Machine-learning estimates, not calculations

Fm-3m NbN(100) on Pm-3m VTc(110); ML-r2SCAN+rVV10; work of separation 3.6 J/m²